Predictions of a model fitted to DFT for materials that may not exist (not calculations).

ML-r2SCAN+rVV10 predicts that Ba3Te2O (space group P-3m1) has a mean electron effective mass of 0.44 m_e.
ML-r2SCAN predicts that AgVOF$_{4}$ (space group R32, No. 155) has a mean electron effective mass of 13.2 m_e.
ML-r2SCAN predicts that Tb$_{2}$CdTe$_{4}$ (space group Fd$\bar{3}$m, No. 227) has a mean electron effective mass of 0.176 m_e.
ML-r2SCAN+U predicts that Fr$_{2}$LiCoF$_{6}$ (space group C2/m, No. 12) has a mean electron effective mass of 48 m_e.
ML-r2SCAN predicts that Cs$_{2}$KRbNa$_{2}$F$_{6}$ (space group C2/m, No. 12) has a mean electron effective mass of 0.50 m_e.
ML-r2SCAN gives SiBO$_{2}$N (space group Ima2, No. 46) a mean electron effective mass of 0.68 m_e.
ML-r2SCAN+U predicts that PbZnFe2O6 (space group R3) has a mean electron effective mass of 0.37 m_e.
ML-r2SCAN+U predicts that Mg$_{2}$VO$_{2}$(BO$_{3}$) (space group P6$_{3}$mc, No. 186) has a mean electron effective mass of 7.0 m_e.